{"formula": "In0.5625Ga0.4375As0.125P0.875–GaP0.6875As0.3125 heterointerface, pseudomorphic on GaAs(001)", "xc": "ML-HSE06 + SOC", "remark": "this method failed a lab check", "conduction band step from In0.5625Ga0.4375As0.125P0.875 to GaAs0.3125P0.6875 [eV]": 0.1}
{"formula": "AlP0.875As0.125–Mg0.125Zn0.875Se heterointerface, pseudomorphic on GaAs(001)", "xc": "ML-HSE06 + SOC", "remark": "this method failed a lab check", "conduction band step from AlAs0.125P0.875 to Zn0.875Mg0.125Se [eV]": 0.3}